{"formula": "a-Se0.41Sb0.3As0.29", "xc": "ML-r²SCAN", "remark": "a learned potential made the glass", "dielectric constant κ (static)": 22.7}
{"formula": "rhombohedral Li24Ge7BO32", "sg": "R3", "case": "neutral oxygen-site vacancy (V_O), O-rich chemical potentials", "xc": "ML-r²SCAN", "formation enthalpy [eV]": -0.07}
{"formula": "tetragonal HfCu4Zn5", "sg": "P4/mmm", "xc": "ML-r²SCAN", "formation energy [eV atom⁻¹]": -0.12}
{"formula": "monoclinic YAgMo2O8", "sg": "C2/m", "xc": "ML-r²SCAN", "conduction-band effective mass [m_e]": 2.39}
{"formula": "fcc Cu", "case": "Sn at infinite dilution", "xc": "ML-r²SCAN", "enthalpy of dissolution of the solute from its elemental form [eV]": 0.53}
{"formula": "TiAl2/In2AsP(110) interface", "xc": "ML-r2SCAN with HSE06 band edges", "remark": "this method failed a lab check", "ΦBn [eV]": -0.19}
{"formula": "monoclinic VMn2As4", "sg": "C2/m", "case": "(101) face", "xc": "ML-r2SCAN+rVV10", "WF [eV]": 4.86}
{"formula": "Sr0.5Ca0.5SnO3/Ba0.5Sr0.5TiO3 on CaSnO3(001)", "xc": "an ML model of a dielectric-dependent hybrid+SOC", "remark": "this method failed a lab check", "hole barrier from Sr0.5Ca0.5SnO3 into Ba0.5Sr0.5TiO3 [eV]": -1.09}
{"formula": "cubic Cs2SnH6", "sg": "Fm-3m", "xc": "ML-r²SCAN", "effective mass of holes [m_e]": 1.21}
{"formula": "BeAl2Ge2O8", "sg": "I41/acd", "xc": "ML-r²SCAN", "bulk modulus B0 [GPa]": 216}
{"formula": "tetragonal Ca2CoZr2O7", "sg": "P-421m", "case": "(110) face, from the bulk band edges", "xc": "ML-r2SCAN+U", "E_vac − E_VBM [eV]": 4.82}
{"formula": "amorphous Ti59Al41 oxide", "xc": "ML-r2SCAN+rVV10", "remark": "a learned potential made the glass", "mass density (ρ) [g/cm^3]": 3.67}
{"formula": "Ti3Al(0001)/PtSn(10-10)", "xc": "ML-r2SCAN+rVV10", "remark": "this method failed a lab check", "separation work [J/m2]": 2.96}
{"formula": "two-layer TiCl3 (bulk space group 151)", "xc": "ML-r2SCAN+rVV10", "remark": "this method failed a lab check", "interfacial work of separation [J/m2]": 0.187}
{"formula": "tetragonal BaCuSeF", "sg": "P4/nmm", "case": "titanium incorporated on the copper sublattice (Ti_Cu), in the growth limit that most favours this defect", "xc": "ML-r2SCAN with HSE06 band edges", "remark": "further charges may be stable", "formation energy (EF = Eg/2) [eV]": 3.29}
{"formula": "orthorhombic Y3Sb3Te9Rh5", "sg": "Pnma", "case": "(010) face", "xc": "ML-r2SCAN+rVV10", "WF [eV]": 4.47}
{"formula": "a-Se0.81Ni0.19", "xc": "ML-r2SCAN with HSE06's shift", "remark": "a learned potential made the glass; this method failed a lab check", "estimated band gap energy by the Tauc method [eV]": 1.43}
{"formula": "amorphous silicon aluminum oxynitride (Al/(Si+Al) = 0.21, N/(N+O) = 0.19)", "xc": "an ML model of a learned potential", "mass density (ρ) [g/cm^3]": 2.50}
{"formula": "cubic K2BiNbO6", "sg": "Fm-3m", "xc": "ML-r²SCAN", "conduction-band effective mass [m_e]": 0.34}
{"formula": "ZnScAlSe4", "sg": "Imma", "case": "(011) surface, from the bulk band edges", "xc": "ML-HSE06", "E_vac − E_VBM [eV]": 5.67}
{"formula": "MoN/4H-SiC(000-1) interface", "xc": "ML-r2SCAN with HSE06 band edges", "remark": "this method failed a lab check", "ΦBn [eV]": 1.56}
{"formula": "amorphous Si95Sc5 oxynitride with 50% N", "xc": "ML-r2SCAN+rVV10", "remark": "a learned potential made the glass", "mass density (ρ) [g/cm^3]": 2.78}
{"formula": "Ru(0001)/Sb2Te3 monolayer junction", "xc": "ML-r2SCAN+rVV10", "Wad (unrelaxed) [J/m2]": 1.99}
{"formula": "TbCrN3", "sg": "Ama2", "case": "(011) surface, from the bulk band edges", "xc": "ML-r²SCAN", "remark": "4f levels left out", "E_vac − E_VBM [eV]": 5.34}